Task: estimate the ML-r2SCAN result for CsSiB3O7 [Pna21].
Answer: mean electron mass 0.57 electron masses

Task: estimate the ML-r2SCAN+rVV10 result for Ta12Y4O35Se [Cm].
Answer: mean electron mass 1.57 electron masses

Q: What does ML-r2SCAN+rVV10 give for C17H11N3O3 [P21]?
A: The mean electron mass is 8.2 electron masses.

Task: estimate the ML-r2SCAN+U result for ZnCoCsF6 [Imma].
Answer: mean electron mass 13.6 electron masses

Task: estimate the ML-r2SCAN result for ScClO3 [R3m].
Answer: mean electron mass 1.34 electron masses

Task: estimate the ML-r2SCAN result for C7H5ON [P-1].
Answer: mean electron mass 4.5 electron masses

Task: estimate the ML-r2SCAN+rVV10 result for NiCeTlSe3 [Cmcm].
Answer: mean electron mass 7.7 electron masses

Task: estimate the ML-r2SCAN+rVV10 result for SnH31C20N5O7 [P21].
Answer: mean electron mass 10.3 electron masses

Task: estimate the ML-r2SCAN+rVV10 result for CsHBrCl [Cm].
Answer: mean electron mass 0.43 electron masses

Q: What does ML-r2SCAN+rVV10 give for Cs2TeSe3 [P21/c]?
A: The mean electron mass is 1.86 electron masses.

Task: estimate the ML-r2SCAN result for InNaGe2O6 [C2/c].
Answer: mean electron mass 0.35 electron masses

Task: estimate the ML-r2SCAN+rVV10 result for InYBaSe4 [P21/c].
Answer: mean electron mass 0.54 electron masses

Q: What does ML-r2SCAN give for Ba2Si5Se7O9 [R3]?
A: The mean electron mass is 1.28 electron masses.

Q: What does ML-r2SCAN give for YCaLiS3 [C2/m]?
A: The mean electron mass is 0.44 electron masses.

Task: estimate the ML-r2SCAN result for In4Li3Na2Cl15 [C2/c].
Answer: mean electron mass 2.35 electron masses

Task: estimate the ML-r2SCAN+U result for WMoLa4O12 [Pc].
Answer: mean electron mass 7.4 electron masses